# Values estimated by a neural network for materials that may not exist (not first-principles results)

| Compound | Space group | System | Theory | Remark | Result |
|---|---|---|---|---|---|
| a-Al₀.₄₂La₀.₃₅Bi₀.₁₄Zr₀.₀₉O₁.₅₄₅ | - | - | ML-r2SCAN with HSE06's shift | a learned potential made the glass; this method failed a lab check | predicted band gap energy by the Tauc method 4.2 eV |
| Pb₇MoSn₁₂Co₂Se₁₆ | Fmm2, orthorhombic | (010) surface plane | ML-r2SCAN+rVV10 | - | E_surf 0.4 J/m² |
| NiBe4Ga | F-43m | (110) surface | ML-r²SCAN | - | work function 4.6 eV |
| Pt(001) on GeO2(0001) (quartz structure) | - | - | ML-r2SCAN+rVV10 with HSE06 band edges | - | Schottky barrier Φn 1.0 eV |
| β-Ga₂O₃/β-(Al₀.₆₂₅Ga₀.₃₇₅)₂O₃ heterostructure, coherently strained to (010)-oriented β-LuScO₃ | - | - | an ML model of a dielectric-dependent hybrid + SOC | this method failed a lab check | CBO (β-Al₁.₂₅Ga₀.₇₅O₃ − β-Ga₂O₃) 1.3 eV |
| β-(Al₀.₆₂₅Ga₀.₃₇₅)₂O₃/β-Al₀.₅In₀.₂₅Ga₁.₂₅O₃ heterostructure, coherently strained to (010)-oriented β-Al₁.₂₅In₀.₂₅Ga₀.₅O₃ | - | - | an ML model of a dielectric-dependent hybrid + SOC | this method failed a lab check | CBO (β-Al₀.₅In₀.₂₅Ga₁.₂₅O₃ − β-Al₁.₂₅Ga₀.₇₅O₃) -1.1 eV |
| Sc4GaO7 | P4/m | O migration by the vacancy mechanism, charge: -2, path: the easiest | ML-r2SCAN+U on a learned potential's paths | - | migration barrier Em 0.9 eV |
| Ca3SnO | Pm-3m | interstitial H | ML-r2SCAN with HSE06 band edges | further charges may be stable | acceptor ionization energy (0/-) 0.2 eV |
| Al(111) on a Cr₃Si(100) substrate | - | - | ML-r2SCAN+rVV10 | this method failed a lab check | ideal work of separation (W_sep) 3.7 J/m² |
| HfGa₃/Si(111) metal-semiconductor junction | - | - | ML-r²SCAN | - | interfacial energy γ 1.0 J/m² |
| a-Pb₀.₆₇Si₀.₂Bi₀.₁₃O₁.₂₆₅ | - | - | ML-r2SCAN+rVV10 | a learned potential made the glass | Young modulus 35 GPa |
| Pt₉Hf₂Mg | P-3m1, trigonal | - | ML-r²SCAN | - | formation energy per atom -0.9 eV per atom |
| Nb(110) bonded to KBr(110) | - | - | ML-r2SCAN+rVV10 | this method failed a lab check | separation work 0.5 J/m² |
| AuAg₃SeS | I2₁3, cubic | silver on the gold site, under the most favorable growth conditions for the defect | ML-r2SCAN with HSE06 band edges | further charges may be stable | formation energy for EF in the middle of the band gap 0.1 eV |
| BeLaCsTe₃ | Cmcm, orthorhombic | - | ML-r2SCAN+rVV10 | - | effective hole mass 0.7 m_0 |
| In(001)/1L-InSe | - | - | ML-r2SCAN+rVV10 with HSE06 band edges | this method failed a lab check | Schottky barrier Φn 0.1 eV |